# Learned estimates of DFT results for materials that may not exist (not simulated directly)

We ran ML-r²SCAN on Pd$_6$YSi$_4$ [P-6m2, No. 187] and found that its modulus of rigidity (G) is 57 GPa.